Estimates, from a fitted model

# ML-estimated melting temperature T_m [K]; ML-estimated volume modulus [gigapascals]
Ga$_{1.11}$Sb$_{0.89}$Se$_{0.15}$ = 1000 58
MgMnPd$_2$ = 1500 112
Tl$_2$PbCl$_6$ = 610 21.6
K$_2$Rb$_4$SnAs$_2$Se$_8$ = 840 15.2
La$_3$CoO$_6$ = 2100 121
SnPb$_3$Se$_8$ = 930 41.4
Cd$_2$Tl (Fm$\bar{3}$m) = 470 41.6
F$_3$N = 77 3.77